Surrogate-model predictions

4H-SiC, nearest-neighbour pair of the Cr_C substitutional defect and N at a site normally held by C by estimated HSE06 → charge-conserving binding energy for Cr_C(+1) + N_C(+1) → Cr_C–N_C(+2) -0.14 eV
HfO2 (Pca21), C in place of one O atom next to Lu replacing a Hf atom by surrogate HSE06 → binding energy for C_O(+3) + Lu_Hf(-1) → C_O–Lu_Hf(+2) 0.73 eV